Predictions of a model fitted to DFT

- BrCa<sub>2</sub>ClH<sub>2</sub>O<sub>2</sub> (Cm): ML-hybrid DFT (HSE06) estimated smallest same-k valence-to-conduction gap with SOC 6.18 eV